Approximate values from a learned model for possibly hypothetical materials.

- AgCu$_3$ (space group P2$_1$/m): ML-r2SCAN optical absorption per unit volume of a small spherical particle in water between 400 and 700 nm 30.4 μm²/μm³
- AuPd$_2$Ta (space group P4/mmm): ML-r2SCAN optical absorption per unit volume of a small spherical particle in water between 400 and 700 nm 16.0 μm²/μm³
- AgCu$_2$CaSi$_2$ (space group P$\bar{3}$m1): ML-r2SCAN optical absorption per unit volume of a small spherical particle in water between 400 and 700 nm 26.8 μm²/μm³
- BaPd (space group Pnma): ML-r2SCAN optical absorption per unit volume of a small spherical particle in water between 400 and 700 nm 19.1 μm²/μm³